Properties predicted by machine learning for possibly hypothetical materials (not calculations):

[ML-r2SCAN] La3NdTi3S9O3 [Pc] (remark: without LO-TO splitting): highest-frequency Γ mode without LO–TO splitting = 624 cm-1
[ML-r2SCAN] LiIn3Ni2C3O12 [P2_1/c] (remark: without LO-TO splitting): highest-frequency Γ mode without LO–TO splitting = 1465 cm-1
[ML-r2SCAN+rVV10] NdYS3 [P21/m] (remark: without LO-TO splitting): highest-frequency Γ mode without LO–TO splitting = 342 cm-1
[ML-r2SCAN+U] RaMn2O4 [Pbcm] (remark: without LO-TO splitting): highest-frequency Γ mode without LO–TO splitting = 679 cm-1